Estimates, from a fitted model

For each compound: ML-estimated formation energy [eV/atom]; ML-estimated Young's modulus [gigapascals]
ZnTe2: -0.34 58
Cu5Rh3: 0.02 178
Cs0.71K0.29Cl: -2.29 22.7
LaRh: -0.71 57
Al9InFe3: -0.23 171
Ho2Hg: -0.46 76
LiBr0.13Cl0.87: -2.08 48.7
H2SeO3: -0.89 31.2
SrNi5: -0.09 148
Tl2TeO4: -1.06 36.0
La0.9016Pr0.0784AlN3: -1.23 208
SrHoO3: -3.36 148
CuI2 (No. 166): -0.22 22.7
RbGa: -0.17 17.4
Co12.03Mo0.97: 0.01 218
Rb2CeAgCl6: -2.16 24.6